Estimated by a model fitted to DFT

Calculations on the interface between Hf(0001) and calcite-type MgCO₃(10−14) with surrogate r²SCAN+rVV10 (remark: this method failed a lab check: a work of adhesion's change between two substrates) yield a work of separation W_sep of 0.9 J/m2. Calculations on I4₁/amd Sn(101) on top of Pm-3m TiTc(110) with surrogate r²SCAN+rVV10 yield a work of separation W_sep of 3 J/m2. Calculations on Fd-3m LiZn(100) on top of C2/m Ga₂O₃(100) with surrogate r²SCAN+rVV10 (remark: this method failed a lab check: work of separation) yield a work of separation W_sep of 1.2 J/m2. Calculations on Pnma PdGe(101) on top of Fm-3m YN(100) with surrogate r²SCAN+rVV10 (remark: this method failed a lab check: work of separation) yield a work of separation W_sep of 1.5 J/m2. Calculations on P42/mnm MgF2(100) on Pnma Ca2Si(100) with surrogate r²SCAN+rVV10 yield a work of separation W_sep of 0.6 J/m2. With surrogate r²SCAN+rVV10, we obtain for Fm-3m ScSb(100) on top of I4/mcm CuAl₂(110) a work of separation W_sep of 1.3 J/m2. With surrogate r²SCAN+rVV10, we obtain for Pm-3m Ni₃Si(110) on top of P4₁32 Nb₃Al₂C(110) a work of separation W_sep of 4.8 J/m2. With surrogate r²SCAN+rVV10, we obtain for the interface between Sn(100) and thortveitite-type Sc₂Si₂O₇(110) (remark: this method failed a lab check: a work of adhesion's change between two substrates) a work of separation W_sep of 0.4 J/m2. With surrogate r²SCAN+rVV10, we obtain for Pm-3m ScAl₃(110) on top of R-3c Al₂O₃(0001) (remark: this method failed a lab check: work of separation) a work of separation W_sep of 1.8 J/m2. With surrogate r²SCAN+rVV10, we obtain for Im-3m Li(100) on top of Pm-3m CuAu₃(111) a work of separation W_sep of 2.3 J/m2. With surrogate r²SCAN+rVV10, we obtain for Ir(111) on MgF2(101) (rutile structure) (remark: this method failed a lab check: a work of adhesion's change between two substrates) a work of separation W_sep of 0.6 J/m2. Calculations on Im-3m Mo(111) on top of I-42d CuGaS₂(110) with surrogate r²SCAN+rVV10 (remark: this method failed a lab check: work of separation) yield a work of separation W_sep of 2.6 J/m2. With surrogate r²SCAN+rVV10, we obtain for Imm2 Cu2SnTe3(121) on Fd-3m NdPt2(111) a work of separation W_sep of 2.4 J/m2. Calculations on I4/mmm Gd₂BiO₂(001) on top of P4₂/n Zr₃Ge(100) with surrogate r²SCAN+rVV10 yield a work of separation W_sep of 2.9 J/m2. With surrogate r²SCAN+rVV10, we obtain for Pm-3n Mo₃Ge(111) on top of P-3m1 ZrTe₂(0001) a work of separation W_sep of 1.8 J/m2. Calculations on Fm-3m ZrB₁₂(100) on top of P6/mmm YB₂(10-11) with surrogate r²SCAN+rVV10 yield a work of separation W_sep of 3.4 J/m2. Calculations on R-3m Ba₂NF(10-14) on top of I-42d CuGaSe₂(110) with surrogate r²SCAN+rVV10 yield a work of separation W_sep of 0.8 J/m2. With surrogate r²SCAN+rVV10, we obtain for P4/mmm MnPt(001) on top of P6₃/mmc Tc(0001) a work of separation W_sep of 4.6 J/m2. With surrogate r²SCAN+rVV10, we obtain for P63/mmc Zr2InN(0001) on P213 PtAl(110) a work of separation W_sep of 4 J/m2. Calculations on Pm-3m YAg(110) on top of Pm-3m Ni₃Si(100) with surrogate r²SCAN+rVV10 yield a work of separation W_sep of 3.7 J/m2. With surrogate r²SCAN+rVV10, we obtain for I-43d Y₂C₃(110) on top of Fd-3m Ge(110) (remark: this method failed a lab check: work of separation) a work of separation W_sep of 2.5 J/m2. With surrogate r²SCAN+rVV10, we obtain for Fm-3m CaSe(100) on P63/mmc BaAgP(10-10) a work of separation W_sep of 0.5 J/m2. With surrogate r²SCAN+rVV10, we obtain for R-3m PdCoO₂(0001) on top of P4/nmm BaZrN₂(001) (remark: this method failed a lab check: work of separation) a work of separation W_sep of 2.4 J/m2. Calculations on the interface between Ni(001) and Co2Si-type Ni₂Si(210) with surrogate r²SCAN+rVV10 (remark: this method has passed no lab check, and failed one on pairs that react) yield a work of separation W_sep of 4.3 J/m2.